Estimated by a model fitted to DFT

ML-HSE06 run on anatase TiO2, F_O-P_O complex finished: charge-conserving binding energy for F_O(+1) + P_O(+7) → F_O–P_O(+8) = -0.71 eV